{"formula": "Zr3TiSi2Se6O20", "sg": "P-1, No. 2", "xc": "ML-r²SCAN+U+rVV10", "average electron effective mass [m_0]": 10.7}